Task: estimate the ML-r2SCAN+rVV10 result for the (010) surface of MgSe2 (C2/c) (from the bulk band edges).
Answer: ionization energy 5.49 eV